Estimates, from a fitted model

Columns: ML-estimated fundamental gap [electron volts]; ML-estimated Youngs modulus [GPa]
Ga5 Li1 Se8 = 2.54, 54
La2 Mn2 O3 S2 = 1.74, 115
Al3 Er1 O6 = 7.11, 271
ZnS0.09Se0.91 = 2.65, 77
Ca1 F3 K1 = 10.86, 70
Ba1 Ni2 S4 = 0.81, 64
As1 K3 S1 Se3 = 2.19, 16.7
Sn0.7Si0.3 = 0.47, 73
As1 Ni1 O3 = 3.40, 138
NaCuSnSe3 = 1.23, 34.3
C3H5.97F0.03As4I6 = 1.82, 15.1
Cu1.0387Ag0.1833Ga5.187Se7.591 = 1.77, 64
Cs1 La1 O2 = 4.48, 92
Ba3 Ho2 O16 Ta4 = 4.01, 175
Sn0.824Si0.206Te = 0.46, 40.3
Li2Al1.8In0.2SnS6 = 3.17, 46.2
Al3 Li1 O5 = 7.83, 210
Ba3As3ClO10 = 4.87, 70
Br1 Mg2 N1 = 3.70, 134
Eu2 O1 Pb2 S6 Zn1 = 1.32, 62
Co2 O8 Te2 Zn1 = 2.70, 131
LiB3Se5 = 2.82, 37.2
Ni0.98Fe0.02Cl2 = 3.40, 36.0
Ni0.93Cu0.07O = 3.20, 218